C13H16Ru [P-1]
functional: ML-r2SCAN+rVV10
modulus of rigidity (G): 6.4 GPa